These calculated values have been blurred a little, so none is exact.

Here the lowest energy found relative to the nearest pair (charge 0, 4.5 Å apart) for a pair made of a substitutional calcium impurity at the gallium site and a substitutional germanium impurity at the gallium site in α-GaN is given by approximate r2SCAN meta-GGA as 0.31 eV.
The approximate HSE06 hybrid DFT result for the binding energy (positive if they attract) (between neutral defects) of C on Al's site next to interstitial O in alpha-Al2O3 (R-3c) is about 2.6 eV.
If you need the energy relative to the main interface site (in place of Ga, in the first atomic layer of GaAs) for cadmium sitting on aluminum or gallium sites where the Al$_{0.25}$Ga$_{0.75}$As layer meets the underlying GaAs(001) (1.56×10¹⁴/cm²), approximate r2SCAN meta-GGA gives 0.0 eV.
Property: migration barrier (along [0 0 1]); system: interstitial copper ($\mathrm{Cu_{i}}$) diffusion in zircon-type HfSiO$_{4}$ (q=+2, unpaired electrons: 1); approximate r2SCAN meta-GGA value: 0.6 eV.
System: S on O's site next to Zr on Si's site in α-quartz SiO2 (P3221); functional: approximate PBE0; binding energy (positive if they attract) (S_O(+1) + Zr_Si(0) → S_O–Zr_Si(+1)): 1.07 eV.
Modelling interstitial fluorine ($\mathrm{F_{i}}$) diffusion in zinc blende AlAs (q=-1) with approximate HSE06 hybrid DFT, one finds that the migration barrier (in all three dimensions) is 1.0 eV.
